{"formula": "Pt4Al3P", "sg": "R-3m", "xc": "ML-r²SCAN", "bulk modulus K [GPa]": 173}
{"formula": "Pb(111)/Y2Si2O7(110) (thortveitite type)", "xc": "ML-r2SCAN+rVV10 with HSE06 band edges", "n-type Schottky barrier height [eV]": 2.54}
{"formula": "NbZn15CuNi9", "sg": "Amm2", "xc": "ML-r²SCAN", "predicted E_gap [eV]": 0.00}
{"formula": "C8H8Br2FeAs4", "sg": "I4122", "xc": "ML-r2SCAN+rVV10 and HSE06", "ε_∞": 3.93}
{"formula": "Mg3Sn2 (100)", "sg": "P4/mbm", "xc": "ML-r2SCAN+rVV10", "WF [eV]": 3.94}
{"formula": "CoSb2O6", "sg": "C2/c", "xc": "ML-r2SCAN+U and HSE06", "ε_∞": 3.88}
{"formula": "MgAl2Se4(0001)/LaFeO3(100) heterojunction", "xc": "ML-r2SCAN+rVV10 with HSE06 band edges", "valence band lineup (MgAl2Se4 measured from LaFeO3) [eV]": 1.16}
{"formula": "InGaP2(100) [zincblende (110)] on a Nb2AlC(0001) substrate", "xc": "ML-r2SCAN+rVV10", "remark": "this method failed a lab check", "ideal work of separation [J/m2]": 3.29}
{"formula": "Cs2Ba3SnSb2As14", "sg": "Immm", "case": "temperature: 300", "xc": "ML-r2SCAN+rVV10", "r2SCAN-BTE orientationally averaged lattice thermal conductivity at 300 K in the isotopically pure limit [W m-1 K-1]": 0.54}
{"formula": "Sr2SnTe4", "sg": "P4122", "xc": "ML-G0W0 with spin-orbit coupling", "predicted E_gap [eV]": 1.03}
{"formula": "La2S2Se", "sg": "P-3m1", "case": "sulfur antisite on the selenium site (S_Se)", "xc": "ML-HSE06", "remark": "further charges may be stable", "(0/-1) acceptor level above the valence band [eV]": 2.95}
{"formula": "Cs2La2Zn2Te3Se3", "sg": "Cmcm", "xc": "ML-r2SCAN+rVV10", "r2SCAN-BTE orientationally averaged lattice thermal conductivity at 300 K in the isotopically pure limit [W m-1 K-1]": 0.90}
{"formula": "amorphous 33.3Nb2O5·50.7TiO2·16SiO2", "xc": "ML-r2SCAN+rVV10", "remark": "a learned potential made the glass", "material density [g/cm³]": 3.97}
{"formula": "CdSnP2(110)/PbS(100) heterojunction", "xc": "ML-r2SCAN+rVV10 with HSE06 band edges", "valence band lineup (CdSnP2 measured from PbS) [eV]": -0.33}
{"formula": "amorphous 67.5SiO2·32.5Ta2O5", "xc": "ML-r2SCAN with HSE06's shift", "remark": "a learned potential made the glass; this method failed a lab check", "predicted optical gap E_opt from Tauc extrapolation [eV]": 5.09}
{"formula": "Au(111)/BaO2H2(001) contact", "xc": "ML-r2SCAN+rVV10 with HSE06 band edges", "remark": "this method failed a lab check", "n-type Schottky barrier height [eV]": 4.33}
{"formula": "Hf3Ir8Al", "sg": "R3m", "xc": "ML-r²SCAN", "plasma energy ħω_p [eV]": 2.79}
{"formula": "Ag2GaBSe4", "sg": "I-4", "case": "neutral Ag vacancy, Ag-rich", "xc": "ML-r²SCAN", "E_form [eV]": 0.41}
{"formula": "BaP2", "sg": "Pc", "case": "substitutional carbon on the phosphorus site (C_P), growth conditions giving the lowest defect formation energy", "xc": "ML-r2SCAN+rVV10 with HSE06 band edges", "remark": "further charges may be stable", "defect formation energy at mid-gap [eV]": 2.31}
{"formula": "a-ZrO2 covered by Si3Sb", "xc": "ML-r²SCAN", "remark": "a learned potential made the glass", "work of separation W_sep without relaxation [J/m2]": 1.38}
{"formula": "a-Ta16Ge35Te49", "xc": "ML-r2SCAN+D3", "remark": "a learned potential made the glass", "formation energy E_f [eV per atom]": -0.19}
{"formula": "Ba2Nb2Si3PbO14", "sg": "C2/c", "case": "at T = 300 K", "xc": "ML-r²SCAN", "isotope-pure lattice thermal conductivity (LTC) [W m-1 K-1]": 1.34}
{"formula": "GaAs/Al0.5625Ga0.4375As0.6875P0.3125 heterojunction, coherently strained to (001)-oriented InP", "xc": "ML-HSE06 + SOC", "remark": "this method failed a lab check", "valence band lineup (GaAs measured from Al0.5625Ga0.4375As0.6875P0.3125) [eV]": 0.38}
{"formula": "Mo3S4 contact on GaAs(001)", "xc": "ML-r2SCAN with HSE06 band edges", "remark": "this method failed a lab check", "n-type Schottky barrier height [eV]": 0.79}
{"formula": "Al3Zn3Sb3TeS2", "sg": "P21212", "case": "temperature: 300", "xc": "ML-r2SCAN+rVV10", "r2SCAN-BTE orientationally averaged lattice thermal conductivity at 300 K in the isotopically pure limit [W m-1 K-1]": 7.2}
{"formula": "Hf4BP2C2", "sg": "Cmcm", "case": "(110) surface", "xc": "ML-r²SCAN", "WF [eV]": 4.08}
{"formula": "RbNdSe2(0001)/InSb(110) heterojunction", "xc": "ML-r2SCAN+rVV10 with HSE06 band edges", "remark": "4f levels left out", "valence band lineup (RbNdSe2 measured from InSb) [eV]": 0.43}
{"formula": "La5Th2Cu3Au5", "sg": "P-6m2", "xc": "ML-r²SCAN", "plasma energy ħω_p [eV]": 2.82}
{"formula": "NiAl(110) on HfGeO4(001) (scheelite structure)", "xc": "ML-r2SCAN+rVV10", "remark": "this method failed a lab check", "ideal work of separation [J/m2]": 1.05}
{"formula": "HfThSe6", "sg": "Pm", "xc": "ML-r2SCAN+rVV10", "modulus of rigidity (G) [GPa]": 19.5}
{"formula": "SnGe2Se3", "sg": "P3m1", "case": "at T = 300 K", "xc": "ML-r2SCAN+rVV10", "isotope-pure lattice thermal conductivity (LTC) [W m-1 K-1]": 1.59}
{"formula": "amorphous 87.7SnO2·7Al2O3·5.3GeO2", "xc": "ML-r2SCAN+rVV10", "remark": "a learned potential made the glass", "material density [g/cm³]": 6.18}